Surrogate-model predictions

{"formula": "HfSiO4", "sg": "I41/amd", "case": "substitutional Ni on the Si site and La substituting for Hf on neighbouring sites", "xc": "ML-predicted HSE06", "remark": "shallow levels aren't counted", "position of the -2/-3 level above the VBM [eV]": 3.38}